Estimates from a network trained on simulations for materials that may not exist.

[ML-RPBE] Sr₁₀As₂Se₇ (C2/m, No. 12), (31-1)-oriented surface: adsorption energy of H by RPBE = 0.58 eV
[ML-r2SCAN+rVV10] Sb(0001) on MgB-ended MgB2(10−14) (aluminium diboride structure) (remark: this method failed a lab check): work of separation = 0.95 J/m²
[ML-r2SCAN+rVV10] Tl₃CdPHCl₁₁ (R3, No. 146): estimated band gap = 2.75 eV
[ML-r2SCAN+U] Ag₂NiGeO₄ (P2/m, No. 10): bulk modulus = 157 GPa
[ML-HSE06 + SOC] Al₀.₆₂₅Ga₀.₃₇₅As₀.₆₈₇₅P₀.₃₁₂₅/AlAs₁₋ₓPₓ (x = 0.0625) on a (110) GaAs substrate (remark: this method failed a lab check): hole barrier from the first layer into the second = 0.15 eV
[ML-r²SCAN] a-HfO₂ with a crystalline Hf₃AuN₄ overlayer (remark: a learned potential made the glass; this method failed a lab check): effective work function = 4.12 eV
[an ML model of a dielectric-dependent hybrid + SOC] SrSnO3/KTa0.25Sb0.75O3 on NdScO3(001) (remark: this method failed a lab check): hole barrier from the first layer into the second = -0.22 eV
[ML-r2SCAN+rVV10 with HSE06 band edges] MoSSe monolayer (Se side down) on a Sn (100) electrode (remark: this method failed a lab check): electron barrier = 0.84 eV
[ML-r2SCAN+U] CdMnSi3O9 (P-6c2): bulk modulus = 152 GPa
[ML-HSE] CsCoF3 (C2/m): electronic permittivity = 2.39
[ML-r2SCAN+rVV10] barium copper silver arsenide BaCuAgAs₂ (I-4m2, No. 119): energy of formation = -0.55 eV per atom
[ML-r2SCAN+rVV10] RbF (100) grown on Mg (0001) (remark: this method failed a lab check): work of separation = 0.37 J/m²
[ML-r2SCAN+rVV10] rubidium aluminum telluride Rb₄AlTe₆ (P2₁/c, No. 14): hole mass = 2.47 m_e
[ML-r²SCAN] SrNiZnGe2 (I-4m2): bulk modulus = 79 GPa
[ML-r2SCAN+rVV10] Ba₂Ag₃SnBi₄ intermetallic (P-4m2, No. 115): plasma frequency = 4.05 eV
[ML-r2SCAN+rVV10] cesium strontium indium phosphide CsSrInP₂ (C2/m, No. 12): estimated band gap = 1.21 eV
[ML-r²SCAN] strontium scandate (P2₁/c, No. 14), (100)-oriented surface, from the bulk band edges: ionization potential = 4.84 eV
[ML-r²SCAN] fcc metallic silver, Nb at infinite dilution: heat of solution from its element = 1.84 eV
[ML-r2SCAN+rVV10 with HSE06 band edges] corundum-structured Al₂O₃ (11−20)–Cd (0001) interface: electron barrier = 2.55 eV
[ML-r²SCAN] scandium aluminum boride ScAl₂B₆ (P6/mmm, No. 191), neutral Al vacancy, at the Al-rich extreme: defect formation energy = -0.02 eV
[ML-r2SCAN+rVV10] amorphous SiMgOxNy (Si:Mg = 91:9, O:N = 83:17) (remark: a learned potential made the glass): formation energy = -2.58 eV/atom
[ML-GGA-PBEsol] Al3CoAg6Ge5 (C2/m): resistivity at 300 K = 28.6 μΩ cm
[ML-r²SCAN] Mg6SnAl (I4/mmm): plasma frequency = 7.35 eV
[ML-r2SCAN+rVV10 with HSE06 band edges] BaWO₄ (101)–Pb (111) interface: electron barrier = 2.71 eV
[ML-r²SCAN] nickel germanide NiGe₄ (P4/mmm, No. 123), neutral Ge vacancy, at the Ge-rich extreme: defect formation energy = 0.26 eV
[ML-r²SCAN] Na₂Sb₂Cl₃F₉ (Ia-3, No. 206): bulk modulus = 17.5 GPa
[ML-r2SCAN+rVV10 with HSE06 band edges] hexagonal La (0001) contact on LiF (100) (remark: this method failed a lab check): electron barrier = 4.34 eV
[ML-r2SCAN+U and HSE06] Mg12Fe5Cl2O17 (P-1): static permittivity = 12.4
[ML-r2SCANh] CaCdGe₂P₄ (I-4, No. 82): static permittivity = 14.0
[ML-r²SCAN] Li2(NH3)2AsH (P1), neutral N vacancy, N-rich: defect formation energy = 1.86 eV
[an ML model of a learned potential] amorphous Si₀.₈₃Y₀.₁₇O₁.₉₁₅: density = 2.64 g/cm³
[ML-r2SCAN+rVV10 with HSE06 band edges] SnF₃ (110) on top of CuInSe₂ (101): valence offset (film less substrate) = -2.20 eV